Predictions of a model fitted to DFT for known or invented materials (not calculations)

With ML-RPBE, we obtain for the (001) surface of Hf2NiP4Au7 (C2/m) an adsorption energy of H by RPBE of 0.10 eV. With ML-r²SCAN, quasi-harmonic to first order, we obtain for Y2GeS (I41/amd) a mean linear thermal expansion at 300 K by r2SCAN of 10.7 10⁻⁶/K. With ML-HSE06 + spin-orbit coupling, we obtain for the Ga0.5625In0.4375P/In0.125Al0.8125Ga0.0625As interface on GaSb(110) (remark: this method failed a lab check) an electron barrier from the first layer into the second of 0.53 eV. Calculations on a film of NiMg on HfO2 with ML-DFT (r2SCAN) (remark: a learned potential made the glass; this method failed a lab check) yield an effective work function of 3.38 eV. Calculations on BaO2H2(001) with a MgO2H2(0001) overlayer with ML-r²SCAN+rVV10 with HSE06 band edges yield a valence offset (film less substrate) of -0.43 eV. Calculations on K3Na3Eu2Ta3InO15 (P4/nmm) with ML-r²SCAN0 (remark: without LO-TO splitting) yield a highest zone-center phonon frequency of 908 cm-1. Calculations on the (0001) facet of La3Hf4N3 (P-3) with ML-BEEF-vdW, on RPBE's structures yield an adsorption energy of H by BEEF-vdW of -0.96 eV. With ML-r²SCAN with HSE06 band edges, we obtain for the H interstitial (H_i) in Si2Ag8SeS7 (R-3m) (remark: further charges may be stable) a transition level above valence band (+1/0) of 1.25 eV. With ML-r²SCAN+rVV10 with HSE06 band edges, we obtain for SrSnO3(010) with a CaTe(100) overlayer, lattice match 2 a valence offset (film less substrate) of 3.13 eV. With ML-DFT (r2SCAN), we obtain for MgScZr2O5N (P1) a mean electron effective mass of 2.77 m_e. With ML-RPBE, we obtain for the (110) facet of SrMg2InGe (I4mm) an adsorption energy of H by RPBE of -0.16 eV. With an ML model of a dielectric-dependent hybrid + spin-orbit coupling, we obtain for the Ba0.5Pb0.5Zr0.25Ti0.75O3/La0.5Bi0.5Al0.25Sc0.75O3 interface on SrTiO3(001) (remark: this method failed a lab check) a hole barrier from the first layer into the second of -0.12 eV.